Estimates from a network trained on simulations for known or invented materials

According to an ML model of the study of a defect (r2SCAN+rVV10, against HSE06's band edges), B in an interstitial position (Bᵢ) in C₁₅H₂₀N₄ (#12) (remark: further charges may be stable) has a formation energy of the defect with the Fermi level at mid-gap, under growth conditions that favour it of 3.75 eV. According to an ML model of the study of a defect (r2SCAN+rVV10, against HSE06's band edges), Si in an interstitial position (Siᵢ) in zinc-blende calcium telluride (remark: further charges may be stable) has a formation energy of the defect with the Fermi level at mid-gap, under growth conditions that favour it of 3.06 eV. At the ML-r2SCAN+rVV10 with HSE06 band edges level, a Nd-for-In substitution in AgIn$_{2}$PSe$_{2}$ (I-4m2) (at the chemical potential limit most favorable to the defect) (remark: further charges may be stable) shows a formation energy (E_F = E_g/2) of 1.61 eV. At the ML-r2SCAN+rVV10 with HSE06 band edges level, Mg on Ga's site in RaGa2Te4 (I422) (in the growth that favours it most) (remark: further charges may be stable) shows a formation energy (E_F = E_g/2) of 0.59 eV. At the ML model of the study of a defect (r2SCAN, against HSE06's band edges) level, W at the Ta position (W_Ta) in SbTaO₄ (#52) (remark: further charges may be stable) shows a formation energy of the defect with the Fermi level at mid-gap, under growth conditions that favour it of -0.13 eV. At the ML-r2SCAN+rVV10 with HSE06 band edges level, Sr in an interstitial position (Srᵢ) in MgHg₂S₃ (#44) (growth conditions giving the lowest defect formation energy) (remark: further charges may be stable) shows a formation energy (E_F = E_g/2) of 1.44 eV. According to ML-r2SCAN with HSE06 band edges, Cl at the S position (Cl_S) in KYbSiS₄ (#4) (growth conditions giving the lowest defect formation energy) (remark: further charges may be stable) has a formation energy (E_F = E_g/2) of 0.45 eV. At the ML model of the study of a defect (r2SCAN, against HSE06's band edges) level, interstitial H in Fr2SeO3 (P-3m1) (remark: further charges may be stable) shows a formation energy of the defect with the Fermi level at mid-gap, under growth conditions that favour it of 1.21 eV. According to ML-r2SCAN with HSE06 band edges, the Na self-interstitial (Naᵢ) in NaYGaSbO₆ (#7) (growth conditions giving the lowest defect formation energy) (remark: further charges may be stable) has a formation energy (E_F = E_g/2) of 2.80 eV. According to ML-r2SCAN with HSE06 band edges, F at the O position (F_O) in benitoite-type BaSi₄O₉ (growth conditions giving the lowest defect formation energy) (remark: further charges may be stable) has a formation energy (E_F = E_g/2) of 0.77 eV. At the ML-r2SCAN with HSE06 band edges level, O at the As position (O_As) in Al₃Ge₂As₃ (#160) (growth conditions giving the lowest defect formation energy) (remark: further charges may be stable) shows a formation energy (E_F = E_g/2) of 2.83 eV. According to ML-r2SCAN with HSE06 band edges, Nb at the B position (Nb_B) in boron nitride (BN) (#186) (growth conditions giving the lowest defect formation energy) (remark: further charges may be stable) has a formation energy (E_F = E_g/2) of 6.90 eV. At the ML-r2SCAN+rVV10 with HSE06 band edges level, Ni at the Mg position (Ni_Mg) in MgCdTe₂ (#115) (growth conditions giving the lowest defect formation energy) (remark: further charges may be stable) shows a formation energy (E_F = E_g/2) of 0.90 eV. According to ML-r2SCAN with HSE06 band edges, a B-site vacancy (V_B) in KBSe₃ (#14) (growth conditions giving the lowest defect formation energy) (remark: further charges may be stable) has a formation energy (E_F = E_g/2) of 0.94 eV. According to ML-r2SCAN with HSE06 band edges, a F-site vacancy (V_F) in Cs₂LiGa₃F₁₂ (#166) (growth conditions giving the lowest defect formation energy) (remark: further charges may be stable) has a formation energy (E_F = E_g/2) of -0.40 eV. According to an ML model of the study of a defect (r2SCAN+rVV10, against HSE06's band edges), Na in an interstitial position (Naᵢ) in rhenium ditelluride (ReTe₂) (#194) (remark: further charges may be stable) has a formation energy of the defect with the Fermi level at mid-gap, under growth conditions that favour it of 1.33 eV. According to ML-r2SCAN with HSE06 band edges, Mn at the Zn position (Mn_Zn) in MgZnO₂ (#26) (growth conditions giving the lowest defect formation energy) (remark: further charges may be stable) has a formation energy (E_F = E_g/2) of -0.07 eV. At the ML-r2SCAN with HSE06 band edges level, Ti at the vanadium position (Ti_V) in sulvanite-type copper vanadium selenide (growth conditions giving the lowest defect formation energy) (remark: further charges may be stable) shows a formation energy (E_F = E_g/2) of -0.01 eV. At the ML-r2SCAN with HSE06 band edges level, Sn at the Zn position (Sn_Zn) in ZnAs₂Br₂ (#166) (growth conditions giving the lowest defect formation energy) (remark: further charges may be stable) shows a formation energy (E_F = E_g/2) of 0.75 eV. At the ML-r2SCAN with HSE06 band edges level, a F-site vacancy (V_F) in GaRhF₆ (#148) (growth conditions giving the lowest defect formation energy) (remark: further charges may be stable) shows a formation energy (E_F = E_g/2) of 1.76 eV. According to an ML model of the study of a defect (r2SCAN, against HSE06's band edges, with one trapped carrier's self-interaction removed), La on Ca's site in SrCa2CdS4 (Cmmm) (remark: further charges may be stable) has a formation energy of the defect with the Fermi level at mid-gap, under growth conditions that favour it of -0.23 eV. According to ML-r2SCAN+rVV10 with HSE06 band edges, a Bi-site vacancy (V_Bi) in BiSb₃S₆ (#166) (growth conditions giving the lowest defect formation energy) (remark: further charges may be stable) has a formation energy (E_F = E_g/2) of 0.54 eV. According to ML-r2SCAN with HSE06 band edges, a Te-site vacancy (V_Te) in Zn₈Se₇Te (#216) (growth conditions giving the lowest defect formation energy) (remark: further charges may be stable) has a formation energy (E_F = E_g/2) of 1.81 eV. According to an ML model of the study of a defect (r2SCAN, against HSE06's band edges), H in an interstitial position (Hᵢ) in Ga₂GeSi (#122) (remark: further charges may be stable) has a formation energy of the defect with the Fermi level at mid-gap, under growth conditions that favour it of 1.83 eV. According to ML-r2SCAN+rVV10 with HSE06 band edges, a Cu-for-Nd substitution in TlNdPo$_{2}$ (P4/mmm) (at the chemical potential limit most favorable to the defect) (remark: further charges may be stable) has a formation energy (E_F = E_g/2) of 0.62 eV. According to an ML model of the study of a defect (r2SCAN, against HSE06's band edges), Cl at the Se position (Cl_Se) in Na₄Se₃S (#156) (remark: further charges may be stable) has a formation energy of the defect with the Fermi level at mid-gap, under growth conditions that favour it of 0.62 eV. According to ML-r2SCAN with HSE06 band edges, C at the P position (C_P) in InGaP₂ (#160) (growth conditions giving the lowest defect formation energy) (remark: further charges may be stable) has a formation energy (E_F = E_g/2) of 1.75 eV. At the ML model of the study of a defect (r2SCAN, against HSE06's band edges) level, H in an interstitial position (Hᵢ) in SrIn₂P₂ (#166) (remark: further charges may be stable) shows a formation energy of the defect with the Fermi level at mid-gap, under growth conditions that favour it of 1.63 eV. According to ML-r2SCAN with HSE06 band edges, K on Zn's site in CdZnSe2 (Pna21) (in the growth that favours it most) (remark: further charges may be stable) has a formation energy (E_F = E_g/2) of 1.81 eV. According to ML-r2SCAN+rVV10 with HSE06 band edges, N at the Te position (N_Te) in InSiTe₃ (#12) (growth conditions giving the lowest defect formation energy) (remark: further charges may be stable) has a formation energy (E_F = E_g/2) of 3.26 eV. At the ML model of the study of a defect (r2SCAN+rVV10, against HSE06's band edges) level, Hf on Ta's site in Sr3TaAs3O (Pnma) (remark: further charges may be stable) shows a formation energy of the defect with the Fermi level at mid-gap, under growth conditions that favour it of 0.35 eV.